Calculated results with some random noise added

formula  symmetry  case  method  remark  result
alpha-quartz GeO2  P3121  N_O–Y_Ge center  approximate hybrid DFT (HSE06)  N_O–Y_Ge can rearrange into a lower defect; the host may rearrange around N_O–Y_Ge(+1); Y_Ge can rearrange into a lower defect  binding energy of the complex (energy cost of separating the pair) for N_O^{1+} + Y_Ge^{0} -> (N_O-Y_Ge)^{1+} 3.01 eV
monoclinic HfO2  P21/c  Sc_Hf–W_Hf center  approximate hybrid DFT (HSE06)  -  binding energy of the complex (energy cost of separating the pair) for neutral pair from neutral constituents 3.5 eV
alpha-Al2O3  -  Ge_Al–Zr_Al center  approximate hybrid DFT (HSE06)  -  E(0/1−) - E_VBM 7.09 eV
Ga2O3  C2/m  N migration by the interstitial mechanism, β-phase, charge +3  approximate DFT (r2SCAN)  -  energy barrier for migration along [0 1 0] 1.14 eV
wurtzite GaN  P63mc  point defect B_Ga  approximate hybrid DFT (HSE06)  -  E_CBM - E(1+/0) 3.58 eV
2H-AlN  -  B_Al–Li_Al center  approximate hybrid DFT (HSE06)  the host may rearrange around B_Al–Li_Al(+1)  E(1+/0) - E_VBM 0.45 eV
alpha-quartz SiO2  P3221  Ge_Si–K_i center  approximate hybrid DFT (HSE06)  the host may rearrange around Ge_Si–K_i(-1); the host may rearrange around K_i(-1)  binding energy of the complex (energy cost of separating the pair) for Ge_Si^{0} + K_i^{1-} -> (Ge_Si-K_i)^{1-} 2.91 eV
beta-Si3N4  -  Hf_Si–V_Si center  approximate hybrid DFT (HSE06)  Hf_Si–v_Si(0) can rearrange into a lower defect; the host may rearrange around Hf_Si–v_Si(0); Hf_Si–v_Si can rearrange into a lower defect; v_Si can rearrange into a lower defect  binding energy of the complex (energy cost of separating the pair) for Hf_Si^{0} + V_Si^{0} -> (Hf_Si-V_Si)^{0} 2.05 eV